Surrogate-model predictions

We ran ML-estimated HSE06 on C on O's site next to Se on O's site in HfO2 [Pca21] (remark: shallow levels aren't counted) and found that its +8/+6 ionization level above the VBM is 0.62 eV.
We ran ML-estimated HSE06 on W at a Ga site paired with a Co atom at an interstitial site in cubic GaAs (remark: shallow levels aren't counted) and found that its +2/+1 transition level relative to the CBM (downward) is 0.75 eV.
We ran ML-HSE06 on substitutional In on the Ga site and an empty Ga lattice site on neighbouring sites in wurtzite GaN and found that its neutral-state association energy is 0.11 eV.
When O on Ge's site next to a vacancy of Ge in SiGe, ordered as zinc blende (the real alloy is random) is calculated with ML-predicted HSE06 (remark: shallow levels aren't counted), the +1/0 charge-state transition energy above the VBM is 0.2 eV.
When interstitial Be and substitutional Al on the B site side by side in cubic BAs [F-43m] is calculated with ML-estimated HSE06, the binding energy (positive if they attract) (Al_B(0) + Be_i(0) → Al_B–Be_i(0)) is 0.06 eV.
When S in place of one O atom beside Ge at an O site in quartz-type GeO2 is calculated with surrogate HSE06 (remark: shallow levels aren't counted), the ε(+3/+2) above the valence band maximum is 0.8 eV.
When chlorine at an oxygen site paired with interstitial oxygen in A-La2O3 is calculated with estimated HSE06 (remark: shallow levels aren't counted), the ε(+1/-1) referenced to the valence band edge is 1.95 eV.
We ran ML-predicted HSE06 on a single Li interstitial adjacent to the N-on-Si substitution in silicon and found that its binding energy for N_Si(-1) + Li_i(+1) → N_Si–Li_i(0) is 1.23 eV.
When Be migration by the interstitial mechanism in CdTe [F-43m] (zinc-blende, charge +2) is calculated with ML-predicted HSE06, the migration barrier is 0.74 eV.
When interstitial Li beside Nb on the In site in CuAu-I ordered InGaAs2 [P-4m2] (an ordered alloy) is calculated with ML-HSE06, the binding energy (positive if they attract) (between neutral defects) is 0.14 eV.
When the 1NN complex of a vacancy on the O sublattice with one Ba atom in place of a host Mg atom in MgO [Fm-3m] is calculated with surrogate HSE06 (remark: shallow levels aren't counted), the transition level above valence band (+1/0) is 4.08 eV.
We ran ML-predicted r2SCAN on ruthenium migration by the interstitial mechanism in ZnO [P63mc] (wurtzite, charge +2) and found that its kinetic barrier to long-range diffusion is 1.56 eV.
When La on the Sr sublattice immediately neighbouring the Si-on-Sr substitution in tetragonal SrTiO3 [I4/mcm] is calculated with estimated HSE06, the binding energy with pair and constituents neutral is -0.06 eV.
When a Be_In substitution next to an iron atom occupying an indium site in zinc-blende InP is calculated with estimated HSE06, the binding energy for E_F pinned at the valence band's top is 0.28 eV.
We ran estimated HSE06 on Mo migration by the interstitial mechanism in Al2O3 [C2/m] (θ-phase, charge +6) and found that its migration energy is 2.41 eV.
We ran ML-r2SCAN on As on Ni moving with a neighbouring V_Ni in Ni (fcc) and found that its migration energy is 1.2 eV.
We ran ML-HSE06 on Na in place of one Ga atom beside a Mg atom occupying a Ga site in zinc-blende GaSb and found that its binding energy (positive if they attract) (Fermi level at mid-gap) is -0.39 eV.
We ran ML-HSE06 on the Ga_B-V_N complex in cubic BN and found that its equilibrium binding energy at the valence band's top is 1.36 eV.
When the Sr-on-Si substitution next to substitutional As on the Hf site in HfSiO4 [I41/amd] is calculated with ML-HSE06, the charge-conserving binding energy for As_Hf(-1) + Sr_Si(-2) → As_Hf–Sr_Si(-3) is 0.31 eV.
We ran ML-predicted r2SCAN on Br_int(+1) in α-quartz SiO2 and found that its migration energy is 0.56 eV.
When Au_i, q = -1 in CaF2 [Fm-3m] (fluorite-type) is calculated with ML-predicted HSE06, the migration enthalpy is 1.04 eV.
When the first-neighbour pair formed by substitutional N on the S site and N substituting for S in zinc-blende ZnS is calculated with estimated HSE06 (remark: shallow levels aren't counted), the transition level below conduction band (+1/0) is 3.09 eV.
When a F interstitial beside Ge on the Ga site in monoclinic Ga2O3 is calculated with surrogate HSE06 (remark: shallow levels aren't counted), the transition level above valence band (+1/0) is 0.82 eV.
When a complex of B on the C site and an extra, interstitial Fe atom in C [Fd-3m] is calculated with ML-predicted HSE06, the neutral complex dissociation energy is 5.19 eV.
When migration of interstitial calcium in YF3 [Pnma] (orthorhombic, charge +2) is calculated with ML-estimated r2SCAN, the migration barrier is 1.6 eV.
We ran surrogate HSE06 on substitutional Mg on the La site and one Cl atom in place of a host O atom side by side in rhombohedral LaAlO3 and found that its association energy for Cl_O(+2) + Mg_La(+2) → Cl_O–Mg_La(+4) is 0.88 eV.
We ran ML-estimated HSE06 on the B_Si-K_i complex in β-Si3N4 and found that its neutral binding energy is 5.67 eV.
We ran ML-estimated HSE06 on In replacing a Be atom paired with a Li_Be substitution in bromellite (BeO) (remark: shallow levels aren't counted) and found that its 0/-2 level relative to the VBM is 7.86 eV.
When F on Al moving with a neighbouring V_Al in Al (fcc) is calculated with estimated r2SCAN, the long-range migration barrier is 0.92 eV.
We ran surrogate r2SCAN on the +1 state of Sc atom at an interstitial site in SnO2 [P42/mnm] (rutile) and found that its diffusion barrier is 0.94 eV.
We ran ML-predicted r2SCAN on Se_O bound to a nearest-neighbour O vacancy [0] in bixbyite Y2O3 and found that its long-range migration barrier is 2.79 eV.
When interstitial H next to interstitial K in wurtzite AlN [P63mc] is calculated with ML-predicted HSE06 (remark: shallow levels aren't counted), the +2/0 thermodynamic level (from VBM) is 2.65 eV.